Ti4GaC2 (space group P63/mmc) / ML-r2SCAN, quasi-harmonic to first order / mean linear thermal expansion coefficient at room temperature from r2SCAN: 6.8 ppm/°C
niobium nitride (NbN) (space group Fm-3m) / ML-r2SCAN, quasi-harmonic to first order / mean linear thermal expansion coefficient at room temperature from r2SCAN: 7.7 ppm/°C
LaBiSbO6 (space group P-31c) / ML-r2SCAN, quasi-harmonic to first order / mean linear thermal expansion coefficient at room temperature from r2SCAN: 6.0 ppm/°C
Rh2BaSb2 (space group I4/mcm) / ML-r2SCAN, quasi-harmonic to first order / mean linear thermal expansion coefficient at room temperature from r2SCAN: 14.2 ppm/°C
ordered Zn0.75Cd0.25S (space group I-42m) / ML-r2SCAN+rVV10, quasi-harmonic to first order / mean linear thermal expansion coefficient at room temperature from r2SCAN: 6.3 ppm/°C
C9H17B9FeO2 (space group P-1) / ML-DFT (r2SCAN) / direction-averaged coefficient of linear thermal expansion (CLTE) at room temperature: 21.6 ppm/°C
SmPd2Ge (space group Pnma) / ML-r2SCAN, quasi-harmonic to first order / mean linear thermal expansion coefficient at room temperature from r2SCAN: 12.8 ppm/°C
Ni3Pt (space group Imm2) / ML-r2SCAN, quasi-harmonic to first order / mean linear thermal expansion coefficient at room temperature from r2SCAN: 11.3 ppm/°C